| formula | space group | method | E_f [eV atom⁻¹] |
|---|---|---|---|
| GdPF₃ | Pnma | ML-r2SCAN+U | -3.24 |
| Li₆MgTe₄ | P4̄m2 | ML-r2SCAN meta-GGA | -1.16 |